Surrogate-model predictions for known or invented materials (not first-principles results).

Ni2HfZrS6 (space group R-3m) / ML-HSE06 hybrid DFT / predicted SOC-corrected band gap: 1.2 eV
Al₉Ni₂Sr (space group P6/mmm, hexagonal) / ML-r2SCAN meta-GGA / specific heat at constant volume at 298 K: 0.60 J/g·K